Machine-learning estimates for possibly hypothetical materials

Calculations on HKHgO2 [I4mm] with ML-r2SCAN shifted to the HSE06 gap yield a direct-transition absorption onset at α = 1 × 10⁴ cm⁻¹ of 3.3 eV. With ML-r2SCAN shifted to the HSE06 gap, we obtain for GeSi4 [I4_1/a] a direct-transition absorption onset at α = 1 × 10⁴ cm⁻¹ of 2.4 eV. Calculations on NiCr3O9 [Pccn] with ML-r2SCAN+U shifted to the HSE06 gap yield a direct-transition absorption onset at α = 1 × 10⁴ cm⁻¹ of 2.2 eV. Calculations on Ge12P2H18SeSO10 [P2_1] with ML-r2SCAN+rVV10 shifted to the HSE06 gap yield a direct-transition absorption onset at α = 1 × 10⁴ cm⁻¹ of 4.4 eV. Calculations on CaFe4O7 [Pmn2_1] with ML-r2SCAN shifted to the HSE06 gap yield a direct-transition absorption onset at α = 1 × 10⁴ cm⁻¹ of 3.9 eV. With ML-r2SCAN+rVV10 shifted to the HSE06 gap, we obtain for Cs2USn2S6 [C2/m] a direct-transition absorption onset at α = 1 × 10⁴ cm⁻¹ of 1.6 eV. With ML-r2SCAN shifted to the HSE06 gap, we obtain for Rb2InPuO6 [C2/m] a direct-transition absorption onset at α = 1 × 10⁴ cm⁻¹ of 2.9 eV. Calculations on Rb2Na2U2PbS10 [P-1] with ML-r2SCAN+rVV10 shifted to the HSE06 gap yield a direct-transition absorption onset at α = 1 × 10⁴ cm⁻¹ of 1.8 eV. Calculations on YAg3Se3 [P-31m] with ML-r2SCAN shifted to the HSE06 gap + spin-orbit coupling yield a direct-transition absorption onset at α = 1 × 10⁴ cm⁻¹ of 1.4 eV. With ML-r2SCAN shifted to the HSE06 gap, we obtain for Ac3B2N5 [P21/c] a direct-transition absorption onset at α = 1 × 10⁴ cm⁻¹ of 2.6 eV. With ML-r2SCAN shifted to the HSE06 gap, we obtain for lanthanum scandate (LaScO3) [Pnma] a direct-transition absorption onset at α = 1 × 10⁴ cm⁻¹ of 6.1 eV. With ML-r2SCAN shifted to the HSE06 gap + spin-orbit coupling, we obtain for Ag2BiYSe4 [Pmn2_1] a direct-transition absorption onset at α = 1 × 10⁴ cm⁻¹ of 1.5 eV. With ML-r2SCAN shifted to the HSE06 gap, we obtain for ScPoN4 [P-1] a direct-transition absorption onset at α = 1 × 10⁴ cm⁻¹ of 1.3 eV. With ML-r2SCAN+rVV10 shifted to the HSE06 gap, we obtain for Al2GeTe [I-42d] a direct-transition absorption onset at α = 1 × 10⁴ cm⁻¹ of 2.3 eV. Calculations on C4H4Pd2N2O6 [Pbca] with ML-r2SCAN+rVV10 shifted to the HSE06 gap yield a direct-transition absorption onset at α = 1 × 10⁴ cm⁻¹ of 3.2 eV. With ML-r2SCAN shifted to the HSE06 gap, we obtain for YSbO3 [R3m] a direct-transition absorption onset at α = 1 × 10⁴ cm⁻¹ of 5.0 eV.